Surrogate-model predictions

According to ML-r²SCAN+rVV10, cubic carbon (110) covered by cubic Na3OCl (110) has a work of separation of 0.71 J/m^2.
According to ML-r²SCAN+rVV10, R-3m Pt2Te3(0001) on Fm-3m ZrC(100) has a work of separation of 0.82 J/m^2.
At the ML-r²SCAN+rVV10 level, cubic TbHg (100) covered by cubic YNi2 (111) shows a work of separation of 3.08 J/m^2.
According to ML-r²SCAN+rVV10, rhombohedral copper aluminum oxide (11-20) covered by cubic aluminum antimonide (100) has a work of separation of 1.15 J/m^2.
At the ML-r²SCAN+rVV10 level, cubic copper tantalum sulfide (110) covered by cubic yttrium dihydride (111) (remark: this method failed a lab check: work of separation) shows a work of separation of 1.02 J/m^2.
According to ML-r²SCAN+rVV10, cubic beryllium selenide (110) covered by tetragonal Hf3Ge2 (110) (remark: this method failed a lab check: work of separation) has a work of separation of 1.93 J/m^2.
According to ML-r²SCAN+rVV10, monoclinic ditellurium pentoxide (100) covered by trigonal zirconium ditelluride (0001) (remark: this method failed a lab check: work of separation) has a work of separation of 0.25 J/m^2.
At the ML-r²SCAN+rVV10 level, cubic boron arsenide (110) covered by titanium disilicide (001) (Fddd) (remark: this method failed a lab check: work of separation) shows a work of separation of 2.08 J/m^2.
According to ML-r²SCAN+rVV10, orthorhombic Ag3Sn (100) covered by hexagonal magnesium (10-10) has a work of separation of 1.67 J/m^2.
According to ML-r²SCAN+rVV10, F-43m InP(110) on Pa-3 PtAs2(110) has a work of separation of 1.53 J/m^2.
At the ML-r²SCAN+rVV10 level, hexagonal cadmium sulfide (11-20) covered by orthorhombic Zr2Se (110) (remark: this method failed a lab check: work of separation) shows a work of separation of 2.16 J/m^2.
At the ML-r²SCAN+rVV10 level, hexagonal molybdenum ditelluride (0001) covered by rhombohedral gallium fluoride (0001) shows a work of separation of 0.19 J/m^2.
According to ML-r²SCAN+rVV10, Fm-3m Cu(110) on C2/c Ta6S(001) has a work of separation of 4.34 J/m^2.
According to ML-r²SCAN+rVV10, cubic zinc telluride (110) covered by monoclinic tantalum triselenide (001) (remark: this method failed a lab check: work of separation) has a work of separation of 0.27 J/m^2.
At the ML-r²SCAN+rVV10 level, orthorhombic barium zinc oxysulfide (010) covered by rhombohedral PdCoO2 (01-12) (remark: this method failed a lab check: work of separation) shows a work of separation of 1.31 J/m^2.
According to ML-r²SCAN+rVV10, P63/mmc SrAgP(0001) on Fm-3m CaF2(111) has a work of separation of 0.55 J/m^2.